Surrogate-model predictions

film of Zr2InN(10-10) (P63/mmc) on HfS2(0001) (P-3m1)
functional: ML-r2SCAN+rVV10
remark: this method failed a lab check: work of separation
work per unit area to separate the interface into two free surfaces: 1.16 J/m^2

film of NbN(100) (Fm-3m) on ScGe2(021) (Cmcm)
functional: ML-r2SCAN+rVV10
work per unit area to separate the interface into two free surfaces: 1.71 J/m^2